## sodium oxide (111) [Fm-3m] covered by indium nitride (0001)A [P63mc], lattice match 2
ML-r²SCAN+rVV10 results
remark: this method failed a lab check
work of separation: 1.40 J/m²